ML estimates for possibly hypothetical materials (not first-principles results).

When tetragonal SrCu2Se2 (strontium copper selenide) [I4/mmm] is calculated with ML-r²SCAN+rVV10, the distance to the next valence band is 0.002 eV. When TbTiVN4 [P-1] is calculated with ML-r²SCAN+rVV10 (remark: 4f moments left out), the net magnetic moment is 0.000 μB/atom. We ran ML-r2SCAN meta-GGA on tetragonal intermetallic Sc2Rh3InGa4 [P-4m2] and found that its reflectance (450 nm) is 49.6 %. We ran ML-r²SCAN+U on tetragonal HfZr2Se2O10 [P4/m] (at 300 K) and found that its lattice thermal conductivity is 2.73 W/(m K). We ran ML-r²SCAN with HSE06's shift on amorphous Ti48Si30La14Hf8 oxide (remark: a learned potential made the glass; this method failed a lab check) and found that its refractive index at 633 nm is 2.020. When tetragonal Y5CaS4 (yttrium calcium sulfide) [I4/m] is calculated with ML-r2SCAN meta-GGA, the unscreened plasma energy of free electrons is 3.22 eV. When orthorhombic intermetallic Mg2RhGa3 [Cmcm] is calculated with ML-r2SCAN meta-GGA, the lowest plasma frequency is 3.99 eV. We ran ML-r²SCAN+U on rhombohedral Sc2TiVO6 (scandium titanium vanadium oxide) [R3] and found that its estimated gap slope with log volume is 1.88 eV. When monoclinic CaZnO2 (calcium zinc oxide) [Cm] (at 300 K) is calculated with ML-r2SCAN meta-GGA, the four phonon percent of heat carrying phonons scattering is 7.6. When orthorhombic Dy2MgSe5Br [Imm2] is calculated with ML-r²SCAN+rVV10, the longitudinal sound speed is 3.80 km/s. When MgCu2Ag [P3m1] is calculated with ML-r2SCAN meta-GGA, the estimated band gap with spin-orbit coupling is 0.00 eV. When monoclinic ZnH3C4S4N3 [P2_1/c] is calculated with ML-r²SCAN+rVV10, the longitudinal sound speed is 3.41 km/s. When rhombohedral Ga7Te10 (gallium telluride) [R32] is calculated with ML-r²SCAN+rVV10, the electron mass (along c) is 1.06 m_e. We ran ML-r²SCAN+rVV10 on orthorhombic Sr6Ca4CrAgRu [Pmmm] and found that its transverse sound speed is 1.89 km/s. When monoclinic Sr4Sn5HfO16 (strontium tin hafnium oxide) [Cm] is calculated with ML-DD-r²SCANH with spin-orbit coupling, the excess of the least direct gap over the band gap by DD-r2SCANH is 0.048 eV. When RbK2Bi2InS6 [P-3m1] is calculated with ML-r²SCAN+rVV10, the isochoric specific heat at 298 K is 0.319 J/(g K).